NbAlAuZn in P4mm | ML-DFT (r2SCAN) | estimated E_gap: 0.00 eV
trigonal Nd₂O₂Se (011̄1)/hexagonal CdSe (101̄0) junction | ML-r2SCAN+rVV10 (remark: this method failed a lab check) | ideal work of separation (W_sep): 0.53 J/m^2
BiO(HCO₃) in P2₁/c | ML-hybrid DFT (HSE06) | estimated E_gap: 4.65 eV
ZnAg₂SiTe₄ in I4̄, As on the Si site | ML-r2SCAN+rVV10 with HSE06 band edges (remark: further charges may be stable) | donor level (+/0) above Ev: 0.54 eV